Surrogate-model predictions

According to ML-predicted HSE06, the Sc-on-Al substitution and substitutional La on the Al site on neighbouring sites in α-Al2O3 has a binding energy of the neutral pair of 0.22 eV.
At the surrogate DFT-HSE06 level, Al on Hf's site next to interstitial vanadium (V, which isn't a vacancy) in monoclinic HfO2 (P21/c) shows an association energy (Fermi energy at the conduction band edge, isolated defects minus complex) of 0.18 eV.
According to ML-HSE06, a substitutional B dopant paired with vanadium at an interstitial site in Si (remark: shallow levels aren't counted) has a (+1/0) defect level above the top of the valence band of 0.83 eV.
According to ML-predicted HSE06, diffusing Mn interstitials, q = +3 in 4H-SiC has a rate-limiting migration barrier of 2.96 eV.
According to ML-HSE06, the Be_i-Mn_i complex in wurtzite GaN has a pair binding energy at total charge +4 of -1.38 eV.